Surrogate-model predictions

ML-r²SCAN+rVV10 gives P2$_{1}$3 RhSi(110) on Fm$\bar{3}$m TaN(100) a separation work of 2.37 J/m².

ML-r²SCAN+rVV10 predicts that C2/m NbAs$_{2}$(10$\bar{1}$) on I$\bar{4}$2d AgInSe$_{2}$(101) (remark: this method failed a lab check: work of separation) has a separation work of 0.63 J/m².